Estimates for ideal, clean interfaces

With ML-estimated r2SCAN+rVV10, we obtain for Ba2TiSi2O8(100) on Ca2Ge(100) a work of separation W_sep of 1.01 J/m^2. With ML-estimated r2SCAN+rVV10, we obtain for LaBi(100) on Ca2ZnN2(001) (remark: this method failed a lab check: work of separation) a work of separation W_sep of 0.67 J/m^2. With ML-estimated r2SCAN+rVV10, we obtain for Fm-3m Pt(100) on Cmc21 Bi2SiO5(100) (remark: this method failed a lab check: work of separation) a work of separation W_sep of 1.91 J/m^2. Calculations on YbIn(110) on Nb6C5(110) with ML-estimated r2SCAN+rVV10 yield a work of separation W_sep of 2.53 J/m^2. Calculations on Im-3m Li(110) on P21/c LaVO4(001) with ML-estimated r2SCAN+rVV10 (remark: this method failed a lab check: work of separation) yield a work of separation W_sep of 1.48 J/m^2. Calculations on CoSi2(110) on TiRu(110) with ML-estimated r2SCAN+rVV10 yield a work of separation W_sep of 4.54 J/m^2. With ML-estimated r2SCAN+rVV10, we obtain for ZrH2(101) on Ni3P(100) a work of separation W_sep of 2.81 J/m^2. Calculations on hexagonal C(0001) on IrO2(100) with ML-estimated r2SCAN+rVV10 yield a work of separation W_sep of 0.44 J/m^2.